ML estimates for materials that may not exist (not calculations):

Crystal, Symmetry, System, Method, Remark, Result
argyrodite-type Ag7TaS6, "Pc, no. 7", -, ML-r²SCAN, -, electron effective mass 0.3 m₀
Fe9In7O24, "P1, no. 1", -, ML-r²SCAN, -, bulk elastic modulus 181 GPa
Na2UTiO6, "P2_1/c, no. 14", -, ML-r²SCAN, -, total (electronic + ionic) dielectric constant 34
Tc8Te7Se32S, C2/m, -, ML-vdW-DF-cx, -, estimated energy band gap 0.1 eV
IrS2, "Pnma, no. 62", N_S, ML-r2SCAN with HSE06 band edges, further charges may be stable, (−/0) defect level above the top of the valence band 0.1 eV
Bi2Mg4O9, "Cmcm, no. 63", -, ML-r²SCAN, -, electronic contribution to the dielectric constant 4.3
Ag4Sn3Pt2, Pnma, -, ML-r²SCAN, -, mean linear CTE at 300 K 17 ×10⁻⁶ K⁻¹
NaSc2Se3, "P6_3/mmc, no. 194", -, ML-r²SCAN, -, bulk elastic modulus 54 GPa
TaPd5Al4, "P4/mmm, no. 123", -, ML-r²SCAN, -, plasma frequency ωp 6.3 eV
(201) Nd2ScZn2 surface, "P4/mbm, no. 127", -, ML-r²SCAN, -, specific surface energy 1.1 J m-2
GdScGe2O7, "P-43m, no. 215", -, ML-r²SCAN, -, electron effective mass 0.5 m₀
Ir (001) on monoclinic tungsten trioxide-structured WO3 (−101), -, -, ML-r2SCAN+rVV10 with HSE06 band edges, -, Schottky barrier to the conduction band 0.1 eV